Estimated by a model fitted to DFT

cubic CdTe, nearest-neighbor pair of an extra, interstitial F atom and C on the Te site by ML-HSE06 (remark: shallow levels aren't counted) -> transition level above valence band (+1/-1) 0.29 eV
HfO2 (Pca21), Se hopping via vacancies, polar orthorhombic, on O's site, paired with a vacancy of O, charge 0 by ML-estimated r2SCAN -> migration energy 2.96 eV